Machine-learning estimates, not calculations

1. β-Si₃N₄, C–C defect pair (C_{Si}–C_{N}): ML-predicted HSE06 binding energy (positive if they attract) (C_N(+1) + C_Si(0) → C_N–C_Si(+1)) 2.2 eV
2. monoclinic HfO₂, H–Zr defect pair (Hᵢ–Zr_{Hf}): ML-HSE06 (remark: shallow levels aren't counted) transition level above valence band (+1/-1) 4 eV